Within ML-r²SCAN+rVV10, a (201̄)-oriented surface of barium platinum antimonide BaPt₂Sb₂ [C2/m] is found to have a work function Φ of 3.26 eV.
Within ML-HSE06, the strontium metaniobate(201̄) surface [C2/m] (from the bulk band edges) is found to have a VBM depth below vacuum of 9.32 eV.
KUTl₂AuS₅ [P1̄] was studied in ML-HSE06, where its estimated E_gap equals 1.97 eV.
Within ML-HSE06, SrBeAsH [P3m1] is found to have an ε∞ of 7.14.
BaMo2O2(P2O7)2 [P21/c] was studied in ML-r²SCAN+U and HSE06, where its εs equals 8.7.
Within ML-r²SCAN, the magnesium silicon phosphide(112) surface [P4̄m2] is found to have a surface energy per unit area of 0.78 J m⁻².
single-layer bismuth telluride in contact with zinc(0001) was studied in ML-r²SCAN+rVV10 with HSE06 band edges (remark: this method failed a lab check), where its electron barrier height equals -0.67 eV.
A (100)-oriented surface of Ba₂Pd₄Ga₃Sn intermetallic [P4̄m2] was studied in ML-r²SCAN, where its work function Φ equals 3.42 eV.
Within ML-r²SCAN with HSE06's shift, amorphous 55.1SiO₂–26.1B₂O₃–18.8P₂O₅ (mol%) (remark: a learned potential made the glass; this method failed a lab check) is found to have an estimated Tauc bandgap Eg of 7.77 eV.
silicon(111) covered by Hf₅Sn₃ was studied in ML-r²SCAN, where its specific interfacial energy equals 0.28 J m⁻².
Within ML-r²SCAN, amorphous Sn73Ge27 oxide (remark: a learned potential made the glass) is found to have a static dielectric constant of 13.2.
Within ML-r²SCAN+rVV10, cubic germanium(111) covered by hexagonal tungsten mononitride (0001), coincidence cell 2 (remark: this method failed a lab check) is found to have a W_sep of 3.69 J m⁻².